Estimates for ideal, clean interfaces

When a LiZn (100)/PtS2 (0001) junction is calculated with ML-predicted r2SCAN+rVV10 (remark: this method failed a lab check: work of separation), the work of separation is 1.09 J/m². We ran ML-predicted r2SCAN+rVV10 on I-4 Ti3Ge(101) on P-421c Pd4S(100) and found that its work of separation is 4.54 J/m². We ran ML-predicted r2SCAN+rVV10 on a TiAl3 (001)/RuS2 (100) junction (remark: this method failed a lab check: work of separation) and found that its work of separation is 3.14 J/m². When a LaGa2 (0001)/Al (111) junction is calculated with ML-predicted r2SCAN+rVV10, the work of separation is 2.12 J/m². When a Li2O (111)/CdCl2 (0001) junction is calculated with ML-predicted r2SCAN+rVV10, the work of separation is 0.23 J/m². When a SrBiO3 (10-1)/AlInAs2 (112) [zincblende (110)] junction is calculated with ML-predicted r2SCAN+rVV10, the work of separation is 2 J/m². When Pm-3m CoAl(110) on Pnma Nb2C(100) is calculated with ML-predicted r2SCAN+rVV10, the work of separation is 3.26 J/m². We ran ML-predicted r2SCAN+rVV10 on a FeAl3Si2 (001)/ThGe (100) junction and found that its work of separation is 2.64 J/m².